Estimated by a model fitted to DFT

Compound  Symmetry  Case  Method  Remark  Result
zinc-blende GaAs  -  vanadium interstitial complexed with substitutional Sb on the Ga site  ML-predicted HSE06  shallow levels aren't counted  transition level above valence band (+3/+2) 0.53 eV
HfO2  Pca21  N_i interstitial beside a Sc atom occupying a Hf site  estimated HSE06  shallow levels aren't counted  ε(+1/0) − E_V 2.21 eV
α-Al2O3  -  C on O's site next to Sc on Al's site  ML-HSE06  shallow levels aren't counted  transition level above valence band (+2/+1) 2.93 eV
HfZrO4  Pc  Ge_Zr substitutional defect immediately neighbouring N at a site normally held by O, an ordered alloy  ML-HSE06  shallow levels aren't counted  position of the -1/-3 level above the VBM 4.61 eV
diamond-cubic Ge  Fd-3m  C-on-Ge substitution as a nearest neighbour of Sb substituting for Ge  surrogate HSE06  shallow levels aren't counted  transition level above valence band (0/-1) 0.67 eV
bulk hexagonal BN  -  Ge_B substitutional defect in the first coordination shell of a single In atom replacing B  surrogate HSE06  shallow levels aren't counted  position of the 0/-1 level above the VBM 3.23 eV
wurtzite GaN  -  S at a N site beside Mn substituting for Ga  surrogate HSE06  shallow levels aren't counted  location of ε(+2/+1) above the valence band edge 0.26 eV
β-Ga2O3  -  Mg substituting for Ga with the Ta_Ga substitutional defect as its nearest neighbour  ML-estimated HSE06  shallow levels aren't counted  ε(+1/0) referenced to the valence band edge 3.79 eV
MgO  Fm-3m  F interstitial directly beside one Na atom in an interstitial position  estimated HSE06  shallow levels aren't counted  E(+1/0) − E_VBM 0.76 eV
C  Fd-3m  nearest-neighbor pair of a Sn atom occupying a C site and a Lu atom occupying a C site  ML-HSE06  shallow levels aren't counted  position of the +2/+1 level above the VBM 0.27 eV
monoclinic ZrO2  -  first-neighbour pair formed by substitutional Te on the O site and interstitial Fe  ML-estimated HSE06  shallow levels aren't counted  position of the +4/+3 level above the VBM 1.48 eV
zircon, ZrSiO4  -  Se at a site normally held by O as a nearest neighbour of Y occupying one Zr site  ML-estimated HSE06  shallow levels aren't counted  location of ε(+2/+1) above the valence band edge 0.74 eV
wurtzite AlN  P63mc  Zr on Al's site next to interstitial vanadium (V, which isn't a vacancy)  surrogate HSE  shallow levels aren't counted  (0/−1) level relative to the valence band maximum 5.03 eV
3C-SiC  -  N on the C sublattice immediately neighbouring Na occupying one C site  estimated HSE06  shallow levels aren't counted  thermodynamic charge transition level (0/-1) from the valence band 2.22 eV
silicon  -  nearest-neighbor pair of a silicon vacancy and a Mn_Si substitution  estimated HSE06  shallow levels aren't counted  position of the -1/-2 level above the VBM 1.12 eV
zinc-blende GaP  -  Ta in place of one Ga atom paired with a Ga_i interstitial  ML-predicted HSE06  shallow levels aren't counted  +3/+2 level relative to the VBM 0.66 eV
litharge-type SnO  -  first-neighbour pair formed by Ag on the Sn sublattice and an interstitial Co atom  ML-HSE06  shallow levels aren't counted  position of the +1/0 level above the VBM 0.6 eV
zircon-type HfSiO4  -  Lu on Hf's site next to interstitial Be  ML-predicted HSE06  shallow levels aren't counted  E(-1/-3) − E_VBM 7.13 eV
low quartz (SiO2)  -  C_Si-Se_O complex  estimated HSE06  shallow levels aren't counted  thermodynamic +1/0 level above the valence band 1.94 eV
hexagonal La2O3  -  Cu on La's site next to Ge on La's site  surrogate HSE06  shallow levels aren't counted  thermodynamic 0/-1 level above the valence band 1.81 eV
rutile SnO2  -  Ca on Sn's site next to interstitial Cr  ML-predicted HSE06  shallow levels aren't counted  ε(+1/0) above the valence band maximum 2.41 eV
beta-Si3N4  -  P_Si substitutional defect as a nearest neighbour of interstitial Si  estimated HSE06  shallow levels aren't counted  energy of the +3/+1 transition above the valence band top 1.52 eV
orthorhombic Si2N2O  -  Fe on Si's site next to Re on Si's site  ML-predicted HSE06  shallow levels aren't counted  0/-1 ionization level above the VBM 3.42 eV
zinc-blende ZnS  F-43m  Se at a site normally held by S paired with Sr occupying one Zn site at nearest-neighbour distance  ML-predicted HSE06  shallow levels aren't counted  transition level above valence band (+1/0) 0.38 eV
zinc-blende ZnSe  -  one Sc atom in place of a host Zn atom and a single Cl atom replacing Se on neighbouring sites  ML-predicted HSE06  shallow levels aren't counted  +2/0 ionization level above the VBM 2.2 eV